| Crystal | Space group | Case | Functional | Remark | Result |
|---|---|---|---|---|---|
| monolayer h-BN supported on NiSi₂(111) | - | - | ML-r2SCAN+rVV10 | - | unrelaxed separation energy per unit area 0.28 J/m2 |
| AlGa7 | Fm-3m | Ga migration by the vacancy mechanism, path: the easiest | ML-r2SCAN on a learned potential's paths | - | migration barrier Em 0.28 eV |
| La4Ti3GeO14 | Cc | neutral Ge vacancy, Ge-rich | ML-DFT-r2SCAN | - | ΔEf 8.38 eV |
| Rh₂FeIr₄Ge₃ | #115 | (Fe_Ge + Ge_Fe) defect complex, charge: 0 | ML-DFT-r2SCAN | - | swap energy ΔE_swap for two nearby atoms 0.26 eV |
| AlP–Si₀.₉₃₇₅Ge₀.₀₆₂₅ heterointerface (substrate: GaAs(110)) | - | - | ML-HSE06 with spin–orbit coupling | this method failed a lab check | CBM of Si₀.₉₃₇₅Ge₀.₀₆₂₅ relative to AlP -0.12 eV |
| Si₃TeO₈ | #13 | - | ML-DFT-HSE06 | - | clamped-ion dielectric permittivity ε(∞) 2.88 |
| Ba₃SrMn₄Sn₂O₁₆ | #12 | - | ML-r2SCAN+U+rVV10 | - | B0 117 GPa |
| Rh₃Ir₄Pt₂ | #12 | - | ML-DFT-r2SCAN | - | estimated energy gap 0.00 eV |
| HfIrAl₂ | #63 | - | ML-DFT-r2SCAN | - | plasma energy 4.27 eV |
| MgO (magnesium oxide) | - | Al at the Mg position (AlMg), in the growth that favours it most | ML-r2SCAN with HSE06 band edges | further charges may be stable | energy of defect formation with the Fermi level at the gap centre -0.67 eV |
| NbNiRuZn | I-4m2 | - | ML-DFT-r2SCAN | - | formation energy per atom -0.28 eV per atom |
| Ti₂Ni₂PdPtAl₂ | #115 | - | ML-DFT-r2SCAN | - | formation energy per atom -0.76 eV per atom |